Approximate values from a learned model for materials that may not exist:

With ML-r²SCAN+U, we obtain for the F<sub>12</sub>Na<sub>5</sub>ScSn<sub>2</sub> (112) surface (space group #2) an ionisation energy of 6.05 eV.

With ML-DFT (r2SCAN), we obtain for the (0001) surface of MgMoO4 (space group P3121) an ionisation energy of 8.41 eV.

With ML-DFT (r2SCAN), we obtain for the BiSc<sub>5</sub>Te<sub>10</sub>Tl<sub>2</sub> (100) surface (space group #12) an ionisation energy of 4.73 eV.

With ML-DFT (r2SCAN), we obtain for the (10-14) surface of Pb2TeSe (space group R-3m) an ionisation energy of 4.72 eV.

Calculations on the BaO<sub>6</sub>V<sub>2</sub> (111) surface (space group #55) with ML-r²SCAN+rVV10 yield an ionisation energy of 6.92 eV.

Calculations on the As<sub>2</sub>O<sub>7</sub>Sn (101) surface (space group #15) with ML-DFT (r2SCAN) yield an ionisation energy of 8.29 eV.

Calculations on the Cl<sub>4</sub>Nb (100) surface (space group #12) with ML-r²SCAN+D4 yield an ionisation energy of 6.56 eV.

With ML-r²SCAN+rVV10, we obtain for the BiI<sub>2</sub>LiSe (0001) surface (space group #158) an ionisation energy of 6.25 eV.

With ML-DFT (r2SCAN), we obtain for the Ba<sub>7</sub>I<sub>16</sub>Sr (100) surface (space group #109) an ionisation energy of 6.25 eV.

Calculations on the (001) surface of CaMn4O8 (space group P-1) with ML-r²SCAN+U+rVV10 yield an ionisation energy of 3.13 eV.

With ML-r²SCAN+D4, we obtain for the GaIS (120) surface (space group #58) an ionisation energy of 6.32 eV.

With ML-DFT (r2SCAN), we obtain for the Au<sub>2</sub>BaO<sub>4</sub>Sn (010) surface (space group #50) an ionisation energy of 3.72 eV.